* MnZnSi3Ge18 (P2/c): ML-r²SCAN, quasi-harmonic to first order direction-averaged linear expansion coefficient α_L(300 K) computed with the r2SCAN functional 7.5 10⁻⁶/K
* Re(0001) on BeO(11−20) (wurtzite structure): ML-r²SCAN+rVV10 with HSE06 band edges φ_Bn 5.18 eV
* amorphous Ga25Te75: ML-r²SCAN+rVV10 (remark: a learned potential made the glass) formation energy per atom (E_form) -0.14 eV atom⁻¹
* SbAsSe3 (R-3m), H_{i}: an ML model of the study of a defect (r²SCAN+rVV10, against HSE06's band edges) (remark: further charges may be stable) E_f(defect) at E_F = (E_V + E_C)/2 for the most favorable chemical potentials 1.21 eV
* P63/mmc Hf(0001) on F-43m GaSb(111)A: ML-r²SCAN+rVV10 (remark: this method failed a lab check) ideal work of separation (W_sep) 2.55 J/m^2
* melt-quenched amorphous Te-As-B (27 at.% As and 11 at.% B, balance Te): ML-r2SCAN (remark: a learned potential made the glass) low-frequency dielectric constant 23.0
* Ba5Au4Zn (P4/mmm): ML-r2SCAN unscreened plasma frequency 4.43 eV
* GaSb0.5P0.5/Mg0.9375Hg0.0625Se, strained to In0.3125Ga0.6875As (001): ML-HSE06 + SOC (remark: this method failed a lab check) barrier height for electrons going from GaP0.5Sb0.5 to Hg0.0625Mg0.9375Se -0.12 eV